Surrogate-model predictions

According to ML-predicted r²SCAN+rVV10, NbGe2(0001) on MoSe2(0001) (remark: this method failed a lab check: work of separation) has an interface separation energy of 0.71 J m⁻². According to ML-predicted r²SCAN+rVV10, P-6m2 ZrTe(10-11) on Cmc21 WP2(010) has an interface separation energy of 2.71 J m⁻². At the ML-predicted r²SCAN+rVV10 level, Nb3Sn(111) on TiGa3(101) shows an interface separation energy of 3.57 J m⁻². According to ML-predicted r²SCAN+rVV10, ThO2(110) on TbNiSb(110) has an interface separation energy of 1.27 J m⁻². According to ML-predicted r²SCAN+rVV10, monoclinic BiVO4(010) on Sr3GeO(010) has an interface separation energy of 1.58 J m⁻². According to ML-predicted r²SCAN+rVV10, Y2C3(110) on MnPt(001) has an interface separation energy of 2.37 J m⁻². According to ML-predicted r²SCAN+rVV10, Cs2SnCl6(110) on Gd3NbO7(100) has an interface separation energy of 0.75 J m⁻². According to ML-predicted r²SCAN+rVV10, the CuAu(101)/W-terminated W2B(001) (CuAl2 type) interface (remark: this method has passed no lab check, and failed one on pairs that react) has a work of interfacial separation per unit area of 4.17 J m⁻². According to ML-predicted r²SCAN+rVV10, Fm-3m Al(100) on R32 Ni3Se2(10-11) has an interface separation energy of 1.52 J m⁻². At the ML-predicted r²SCAN+rVV10 level, YPt3(100) on IrO2(110) shows an interface separation energy of 3.33 J m⁻². At the ML-predicted r²SCAN+rVV10 level, V2AlC(10-10) on Hf(10-10) shows an interface separation energy of 3.33 J m⁻². At the ML-predicted r²SCAN+rVV10 level, the Cu(001)/TaB(101) (CrB type) interface (remark: this method has passed no lab check, and failed one on pairs that react) shows a work of interfacial separation per unit area of 3.65 J m⁻². According to ML-predicted r²SCAN+rVV10, PdAs2(111) on ZnGeO3(0001) (remark: this method failed a lab check: work of separation) has an interface separation energy of 0.99 J m⁻². At the ML-predicted r²SCAN+rVV10 level, DyH2(111) on Y3TaO7(110) (remark: this method failed a lab check: work of separation) shows an interface separation energy of 1.85 J m⁻². At the ML-predicted r²SCAN+rVV10 level, ErSb(100) on SrAgP(10-10) (remark: this method failed a lab check: work of separation) shows an interface separation energy of 0.98 J m⁻². According to ML-predicted r²SCAN+rVV10, F-43m ScPtSb(110) on F-43m InSb(110) has an interface separation energy of 1.69 J m⁻². According to ML-predicted r²SCAN+rVV10, Fm-3m K2SnCl6(100) on Fm-3m Ar(100) has an interface separation energy of 0.07 J m⁻². According to ML-predicted r²SCAN+rVV10, P4/mmm CoPt(001) on P63mc ZnO(10-10) (remark: this method failed a lab check: work of separation) has an interface separation energy of 2 J m⁻². According to ML-predicted r²SCAN+rVV10, PdCu3(111) on V2C(010) has an interface separation energy of 3.8 J m⁻². According to ML-predicted r²SCAN+rVV10, Hf3AlN(021) on HfH2(101) has an interface separation energy of 3.04 J m⁻². According to ML-predicted r²SCAN+rVV10, the Cd(0001)/Si2N2O(010) (sinoite type) interface (remark: this method failed its lab check) has a work of interfacial separation per unit area of 0.94 J m⁻². According to ML-predicted r²SCAN+rVV10, PtAl(110) on CuInSe2(110) (remark: this method failed a lab check: work of separation) has an interface separation energy of 1.39 J m⁻². According to ML-predicted r²SCAN+rVV10, InF3(11-20) on Ge2ON2(100) has an interface separation energy of 2.39 J m⁻². At the ML-predicted r²SCAN+rVV10 level, SrCaSi(100) on rhombohedral Al2O3(01-12) shows an interface separation energy of 1.12 J m⁻².